Surrogate-model predictions

1. R-3c LaCuO3(01-12) grown on P6_3/mcm Zr5Ge3(10-10): ML-estimated r2SCAN+rVV10 work of separation W_sep 7.18 J m⁻²
2. Pm-3m TmTl(110) grown on R3c Ag3AsSe3(11-20): ML-estimated r2SCAN+rVV10 (remark: this method failed a lab check: work of separation) work of separation W_sep 1.75 J m⁻²
3. V(110) on MoB(110) (α-MoB structure): ML-estimated r2SCAN+rVV10 (remark: this method has passed no lab check, and failed one on pairs that react) work of separation W_sep 5.16 J m⁻²
4. Fm-3m Th(100) grown on Cmcm FeAl6(100): ML-estimated r2SCAN+rVV10 work of separation W_sep 2.69 J m⁻²
5. R-3m BaNiF6(10-10) grown on Fm-3m LiCl(100): ML-estimated r2SCAN+rVV10 work of separation W_sep 0.29 J m⁻²
6. P63/mmc RhTe(10-10) on I4/mcm TiSb2(101): ML-estimated r2SCAN+rVV10 work of separation W_sep 1.04 J m⁻²
7. Ni(001) on a TaN(110) (rock salt structure) substrate: ML-estimated r2SCAN+rVV10 (remark: this method has passed no lab check, and failed one on pairs that react) work of separation W_sep 4.03 J m⁻²
8. Cmc2_1 WP2(021) grown on I4/mcm TiSb2(101): ML-estimated r2SCAN+rVV10 work of separation W_sep 1.52 J m⁻²
9. Im-3m Cs(100) grown on Fm-3m Co2MnSn(100): ML-estimated r2SCAN+rVV10 work of separation W_sep 1.05 J m⁻²
10. P4/mmm BaNb7O9(001) grown on Fm-3m NdSe(100): ML-estimated r2SCAN+rVV10 work of separation W_sep 2 J m⁻²
11. CoAl(110) on an AlF3(10−10) (rhombohedral trifluoride structure) substrate: ML-estimated r2SCAN+rVV10 (remark: this method failed a lab check: a work of adhesion's change between two substrates) work of separation W_sep 0.26 J m⁻²
12. Pm-3m NdCd(100) on P42/mnm CoGa3(001): ML-estimated r2SCAN+rVV10 work of separation W_sep 3.03 J m⁻²
13. P6/mmm TaB2(0001) grown on P-4m2 AlInP2(100) [zincblende (110)]: ML-estimated r2SCAN+rVV10 (remark: this method failed a lab check: work of separation) work of separation W_sep 2.9 J m⁻²
14. P-62m Pt2Ge(10-11) grown on P6_3/mmc VP(10-10): ML-estimated r2SCAN+rVV10 work of separation W_sep 2.54 J m⁻²
15. Pnma Ni2Ge(101) grown on C2/c CaGa4O7(100): ML-estimated r2SCAN+rVV10 (remark: this method failed a lab check: work of separation) work of separation W_sep 1.7 J m⁻²
16. P4_2/mnm TiO2(101) grown on I4/mmm OsAl2(110): ML-estimated r2SCAN+rVV10 work of separation W_sep 1.71 J m⁻²
17. Pm-3m TiIr3(111) grown on P-1 CaGe2O5(010): ML-estimated r2SCAN+rVV10 (remark: this method failed a lab check: work of separation) work of separation W_sep 1.44 J m⁻²
18. P6_3/mmc Lu(0001) grown on P4_2/mnm CrO2(100): ML-estimated r2SCAN+rVV10 work of separation W_sep 4.34 J m⁻²
19. Fd-3m C(100) grown on Ia-3 Lu2O3(100): ML-estimated r2SCAN+rVV10 work of separation W_sep 1.57 J m⁻²
20. P4/nmm TaMoN(001) grown on I4/mcm Hf2Si(211): ML-estimated r2SCAN+rVV10 work of separation W_sep 2.48 J m⁻²
21. Im-3m V(111) grown on Fm-3m Th(111): ML-estimated r2SCAN+rVV10 work of separation W_sep 3.24 J m⁻²
22. Pm-3m CoAl(110) grown on Fm-3m NaBr(100): ML-estimated r2SCAN+rVV10 (remark: this method failed a lab check: work of separation) work of separation W_sep 0.32 J m⁻²
23. Cmcm ZrSi(111) on P63/mmc PdTe(10-11): ML-estimated r2SCAN+rVV10 work of separation W_sep 2.06 J m⁻²
24. C2/c CaGa4O7(20-1) grown on P2_1/c Ba2Bi2O5(10-1): ML-estimated r2SCAN+rVV10 work of separation W_sep 1.17 J m⁻²
25. P63mc CdSe(0001)A on F-43m CdS(111)A: ML-estimated r2SCAN+rVV10 work of separation W_sep 1.13 J m⁻²
26. P-6m2 MoP(10-11) on P6/mmm YbSi2(11-20): ML-estimated r2SCAN+rVV10 work of separation W_sep 2.73 J m⁻²
27. P-6m2 MoC(11-20) on Pmmn Ag3Sn(021): ML-estimated r2SCAN+rVV10 work of separation W_sep 2.33 J m⁻²
28. P4_2/mnm MnO2(110) grown on I-42d CuInSe2(101): ML-estimated r2SCAN+rVV10 work of separation W_sep 1.17 J m⁻²
29. Fm-3m Li2O(111) on R-3m Ba3As2O8(01-15): ML-estimated r2SCAN+rVV10 work of separation W_sep 0.62 J m⁻²
30. R-3m Ti8C5(0001) grown on P2_1/m TaSe3(10-1): ML-estimated r2SCAN+rVV10 work of separation W_sep 2.74 J m⁻²
31. F-43m AgI(110) grown on Pnma SrSnO3(001): ML-estimated r2SCAN+rVV10 work of separation W_sep 0.56 J m⁻²
32. Pm-3m HoMg(100) grown on Pnma ThS2(100): ML-estimated r2SCAN+rVV10 (remark: this method failed a lab check: work of separation) work of separation W_sep 2.21 J m⁻²